A fitted model's guesses for possibly hypothetical materials

We ran ML-r²SCAN+rVV10 on non-crystalline In-Ge-O (cation ratio In:Ge = 68:32) (remark: a learned potential made the glass) and found that its ΔEf is -1.78 eV atom⁻¹. When non-crystalline Si-Sc-Ta-O (cation ratio Si:Sc:Ta = 47:42:11) is calculated with ML-r2SCAN meta-GGA (remark: a learned potential made the glass), the predicted Eg (with band tails) is 4.14 eV. When Mg(101̄0)/1L-Bi₂Se₃ is calculated with ML-r²SCAN+rVV10, the ideal work of separation (unrelaxed) is 1.86 J/m². When the (102) facet of ordered Li₃Ta₀.₅Nb₀.₅Te₄ in #115 is calculated with ML-r²SCAN+rVV10, the surface energy σ is 0.29 J/m². We ran ML-r²SCAN+rVV10 on C₂₆H₄₀O₂ in #2 and found that its me* is 6.3 mₑ. When the (101̄0) facet of Ti₅In₃Pd₃ in #164 is calculated with ML-r2SCAN meta-GGA, the surface energy σ is 1.48 J/m². When the β-Al₀.₅In₀.₅GaO₃–β-Ga₂O₃ heterointerface, pseudomorphic on β-In₀.₂₅Ga₁.₇₅O₃(010) is calculated with an ML model of a dielectric-dependent hybrid + spin-orbit coupling (remark: this method failed a lab check), the Ev(first layer) - Ev(second layer) is 0.17 eV. We ran ML-r²SCAN+rVV10 on the (0001) facet of Rb₇TlTe₄ in #166 and found that its ionization energy is 3.08 eV. We ran ML-r²SCAN+rVV10 on amorphous S77P23 oxide (remark: a learned potential made the glass) and found that its dens. is 2.84 g/cm3. We ran ML-r2SCAN meta-GGA on the (010) surface of MgNi4P2 in Pnnm and found that its surface energy σ is 1.63 J/m². We ran ML-r²SCAN+rVV10, quasi-harmonic to first order on Nb₂In₂C in #164 and found that its αV/3 at 300 K (r2SCAN) is 8.6 ×10⁻⁶ K⁻¹. We ran ML-r2SCAN meta-GGA on a-HfO₂ covered by crystalline NbInC₂ (remark: a learned potential made the glass) and found that its work of separation W_sep without relaxation is 1.50 J/m². When PtCoGaGe in #216 is calculated with ML-r2SCAN meta-GGA, the bulk modulus B is 165 GPa. We ran ML-r2SCAN meta-GGA on non-crystalline Mg-Ta-Si-O (cation ratio Mg:Ta:Si = 68:21:11) (remark: a learned potential made the glass) and found that its predicted Eg (with band tails) is 3.98 eV. When V(Zn) in ZnSc₂O₄ in #135 (in the growth that favours it most) is calculated with ML-r²SCAN with HSE06 band edges (remark: further charges may be stable), the defect formation enthalpy with the Fermi energy at midgap is 1.35 eV. We ran ML-r2SCAN meta-GGA on Ba in Au at 600 K and found that its GB segregation free energy is -1.63 eV.